Estimated by a model fitted to DFT

Within ML-predicted r²SCAN+rVV10, P41212 SiO2(001) on Fd-3m Gd2Ti2O7(100) is found to have a work of separation of 1.97 J/m².

P6$_{3}$/mmc Nb$_{4}$AlC$_{3}$(0001)/R$\bar{3}$m Th$_{3}$N$_{4}$(0001) was studied in ML-predicted r²SCAN+rVV10 (remark: this method failed a lab check: work of separation), where its work of separation equals 2.62 J/m².

P63/mmc Hf(0001) on I-42d CuInS2(101) was studied in ML-predicted r²SCAN+rVV10 (remark: this method failed a lab check: work of separation), where its work of separation equals 3.19 J/m².

Within ML-predicted r²SCAN+rVV10, Fm-3m Cu(110) on R-3c LaAlO3(11-20) (remark: this method failed a lab check: work of separation) is found to have a work of separation of 1.15 J/m².

I4$_{1}$md NbP(101)/I4/mmm MoSi$_{2}$(110) was studied in ML-predicted r²SCAN+rVV10, where its work of separation equals 3.13 J/m².

Fm-3m Th(111) on Fm-3m ScB12(111) was studied in ML-predicted r²SCAN+rVV10, where its work of separation equals 4.59 J/m².

Fm$\bar{3}$m ZrB$_{12}$(100)/P6/mmm BaAg$_{5}$(11$\bar{2}$1) was studied in ML-predicted r²SCAN+rVV10, where its work of separation equals 2.16 J/m².

I4/mcm Pt3Ge(112) on F-43m CdTe(110) was studied in ML-predicted r²SCAN+rVV10 (remark: this method failed a lab check: work of separation), where its work of separation equals 1.27 J/m².